MgSn₂GeF₉ in #15 by ML-HSE06 -> predicted band gap Eg 4.8 eV
La₅Al in #12 by ML-r²SCAN -> predicted band gap Eg 0.0 eV
amorphous Al₀.₈Sc₀.₂O₁.₅ on GaP by ML-r2SCAN with hybrid band edges (remark: a learned potential made the glass; this method failed a lab check) -> conduction band offset (Al₀.₈Sc₀.₂O₁.₅ relative to GaP) 1.9 eV
LaVON₂ in #26 by ML-r²SCAN (remark: without LO-TO splitting) -> highest phonon wavenumber at q = 0 (without LO–TO splitting) 911 1/cm
Ba₃Zr₂O₇ in #42 by ML-r²SCAN -> K0 119 GPa
CdP₂(100) with a SiGe(110) overlayer by ML-r2SCAN+rVV10 with HSE06 band edges -> valence band lineup (SiGe measured from CdP₂) 0.9 eV
Sc3CuPd3Se3S2 in P4/mmm by ML-r2SCAN+rVV10 -> shear elastic modulus 34 GPa
Ni(111) coating on La₂SiO₅(−101) by ML-r2SCAN+rVV10 with HSE06 band edges -> n-type Schottky barrier 2.8 eV